According to ML-hybrid DFT (HSE06), KHf₃Te₆ (No. 12) has an estimated energy band gap of 0.0 eV.

At the ML-DD-r²SCANH with spin-orbit coupling level, CaEu₂V₂O₈ (No. 2) shows an estimated energy band gap of 1.6 eV.

At the ML-hybrid DFT (HSE06) level, Zr2SnO6 (P42/mnm) shows an estimated energy band gap of 4.6 eV.

At the ML-hybrid DFT (HSE06) level, Ga₂SiIr₃Rh₃S₁₀ (No. 29) shows an estimated energy band gap of 1.3 eV.

According to ML-hybrid DFT (HSE06), RbCuFe₂Te₄ (No. 37) has an estimated energy band gap of 1.1 eV.

According to ML-hybrid DFT (HSE06), Y4BSe3 (Cmmm) has an estimated energy band gap of 0.0 eV.

According to ML-hybrid DFT (HSE06), MgVP₄O₁₂ (No. 15) has an estimated energy band gap of 3.9 eV.

According to ML-hybrid DFT (HSE06), Cs₂NaGdHF₅ (No. 107) has an estimated energy band gap of 5.8 eV.

At the ML-hybrid DFT (HSE06) level, Ag3Ni2TiS6 (C2/m) shows an estimated energy band gap of 0.0 eV.

According to an ML model of an optimally tuned hybrid with spin-orbit coupling, Bi₂WO₆ (No. 41) has an estimated energy band gap of 3.5 eV.

At the ML-hybrid DFT (HSE06) level, NaTlBaO₃ (No. 15) shows an estimated energy band gap of 2.4 eV.

According to ML-hybrid DFT (HSE06), LiPaOSe₂ (No. 123) has an estimated energy band gap of 1.0 eV.

At the ML-hybrid DFT (HSE06) level, K₃Ag₃Rh₄F₂₆ (No. 140) shows an estimated energy band gap of 0.8 eV.

At the ML-HSE06+D3 level, NaNiI₂ (No. 51) shows an estimated energy band gap of 2.3 eV.

At the ML-hybrid DFT (HSE06) level, LiMgCuSbP4 (P-1) shows an estimated energy band gap of 0.8 eV.

At the ML-hybrid DFT (HSE06) level, Li₃CrH₄ (No. 121) shows an estimated energy band gap of 0.1 eV.